# Values estimated by a neural network for known or invented materials (not first-principles results)

Within ML-HSE, amorphous Ga71Ti29 oxynitride with 28% N (remark: a learned potential made the glass) is found to have a predicted gap with tail states of 3.3 eV. Within ML-r²SCAN, a-Si₀.₉₂Sc₀.₀₄Y₀.₀₄O₁.₉₆ (remark: a learned potential made the glass) is found to have a predicted gap with tail states of 5.0 eV. Within ML-r2SCAN+D3, a-Sb₀.₃₅Te₀.₀₉S₀.₅₆ (remark: a learned potential made the glass) is found to have a predicted gap without tail states of 1.4 eV. a-SiTaAlOxNy (Si:Ta:Al = 61:23:16, O:N = 81:19) was studied in ML-r²SCAN (remark: a learned potential made the glass), where its predicted gap with tail states equals 2.8 eV. Within ML-HSE, glassy Si0.76Mg0.14Ti0.1Ox (remark: a learned potential made the glass) is found to have a predicted gap with tail states of 4.5 eV. Within ML-HSE, amorphous As17Se60S23 (remark: a learned potential made the glass) is found to have a predicted gap without tail states of 2.3 eV. Within ML-r2SCAN+D3, a-Ga₀.₀₇Sb₀.₁₄Te₀.₃₇Se₀.₄₂ (remark: a learned potential made the glass) is found to have a predicted gap without tail states of 1.0 eV. Within ML-HSE, a-Si₀.₈₁Al₀.₁₉O₁.₉₀₅ (remark: a learned potential made the glass) is found to have a predicted gap with tail states of 6.1 eV. a-Si₀.₄₇Al₀.₄₃Ti₀.₁O₁.₇₈₅ was studied in ML-HSE (remark: a learned potential made the glass), where its predicted gap with tail states equals 4.5 eV. Within ML-r²SCAN, amorphous As55Hf26La19 oxide (remark: a learned potential made the glass) is found to have a predicted gap with tail states of 3.8 eV. Within ML-r²SCAN, amorphous Ge53Ta26Sr21 oxide (remark: a learned potential made the glass) is found to have a predicted gap with tail states of 3.8 eV. a-Al₀.₅₈Sr₀.₂₃Si₀.₁₉O₁.₄₈ was studied in ML-HSE (remark: a learned potential made the glass), where its predicted gap with tail states equals 5.2 eV. a-GeAlTaOxNy (Ge:Al:Ta = 72:15:13, O:N = 62:38) was studied in ML-r²SCAN (remark: a learned potential made the glass), where its predicted gap with tail states equals 2.6 eV. Within ML-HSE, a-Ga₀.₂₁As₀.₃₇Sb₀.₁₂Te₀.₂₃S₀.₀₇ (remark: a learned potential made the glass) is found to have a predicted gap without tail states of 1.6 eV. Within ML-r2SCAN+D3, a-Ga₀.₀₈As₀.₃₁Se₀.₀₈S₀.₅₃ (remark: a learned potential made the glass) is found to have a predicted gap without tail states of 1.8 eV. a-Ge₀.₁₇Se₀.₁₅S₀.₆₈ was studied in ML-r2SCAN+D3 (remark: a learned potential made the glass), where its predicted gap without tail states equals 2.3 eV.